Machine-learning estimates, not calculations

We ran estimated r²SCAN+rVV10 on TaB (001) (Cmcm)/P (010) (Cmce) (remark: this method failed a lab check: work of separation) and found that its work of separation (WoS) is 2.7 J/m2.